1. monolayer PbI2 on Ir(111): ML-r2SCAN+rVV10 unrelaxed work of separation 0.4 J/m²
2. GeS monolayer/Cu (111): ML-r2SCAN+rVV10 unrelaxed work of separation 1.1 J/m²
3. HfS2 monolayer/Y (10-10): ML-r2SCAN+rVV10 unrelaxed work of separation 2.6 J/m²
4. ZrS3 monolayer/Pb (100): ML-r2SCAN+rVV10 unrelaxed work of separation 0.4 J/m²
5. ZrNCl monolayer/RhTe2: ML-r2SCAN+rVV10 unrelaxed work of separation 0.2 J/m²
6. monolayer phosphorene on Nb(110): ML-r2SCAN+rVV10 unrelaxed work of separation 5.2 J/m²
7. monolayer ZrNCl on CoSi2(110): ML-r2SCAN+rVV10 unrelaxed work of separation 0.3 J/m²
8. MoS2 monolayer/Cu (110): ML-r2SCAN+rVV10 unrelaxed work of separation 1.1 J/m²
9. ZrNCl monolayer/IrTe2: ML-r2SCAN+rVV10 unrelaxed work of separation 0.2 J/m²
10. SnSe monolayer/Td-MoTe2: ML-r2SCAN+rVV10 unrelaxed work of separation 0.4 J/m²
11. GeS monolayer/TaSe2: ML-r2SCAN+rVV10 unrelaxed work of separation 0.3 J/m²
12. monolayer PtTe2 on In(101): ML-r2SCAN+rVV10 unrelaxed work of separation 0.6 J/m²
13. phosphorene monolayer/Tl (10-10): ML-r2SCAN+rVV10 unrelaxed work of separation 0.5 J/m²
14. ZrSe3 monolayer/VTe2: ML-r2SCAN+rVV10 unrelaxed work of separation 0.3 J/m²
15. InSe monolayer/Zr (0001): ML-r2SCAN+rVV10 unrelaxed work of separation 4.9 J/m²
16. WSSe monolayer (Se side down)/IrTe2: ML-r2SCAN+rVV10 unrelaxed work of separation 0.3 J/m²
17. Sb2Te3 monolayer/HfN (100): ML-r2SCAN+rVV10 unrelaxed work of separation 1.6 J/m²
18. ZrS3 monolayer/1T-TaS2: ML-r2SCAN+rVV10 unrelaxed work of separation 0.3 J/m²
19. SnS monolayer/Mo (111): ML-r2SCAN+rVV10 unrelaxed work of separation 3.9 J/m²
20. monolayer ZrSe3 on MoSi2(110): ML-r2SCAN+rVV10 unrelaxed work of separation 1.5 J/m²
21. BiOI monolayer/Ni (100): ML-r2SCAN+rVV10 unrelaxed work of separation 0.9 J/m²
22. h-BN monolayer/Bi (01-12): ML-r2SCAN+rVV10 unrelaxed work of separation 0.3 J/m²
23. GeSe monolayer/graphite: ML-r2SCAN+rVV10 unrelaxed work of separation 0.4 J/m²
24. HfSe2 monolayer/Ru (10-11): ML-r2SCAN+rVV10 unrelaxed work of separation 1.5 J/m²
25. monolayer WS2 on Ag(100): ML-r2SCAN+rVV10 unrelaxed work of separation 0.7 J/m²
26. InSe monolayer/Ni (100): ML-r2SCAN+rVV10 unrelaxed work of separation 1.9 J/m²
27. PtS2 monolayer/AuAl2 (111): ML-r2SCAN+rVV10 unrelaxed work of separation 1.1 J/m²
28. monolayer MoSe2 on Mg(0001): ML-r2SCAN+rVV10 unrelaxed work of separation 0.5 J/m²
29. MoSe2 monolayer/Cr (110): ML-r2SCAN+rVV10 unrelaxed work of separation 1.6 J/m²
30. MoSSe monolayer (S side down)/Ru (0001): ML-r2SCAN+rVV10 unrelaxed work of separation 1.7 J/m²
31. HfS2 monolayer/ZrSiSe: ML-r2SCAN+rVV10 unrelaxed work of separation 0.3 J/m²
32. PtTe2 monolayer/IrTe2: ML-r2SCAN+rVV10 unrelaxed work of separation 0.5 J/m²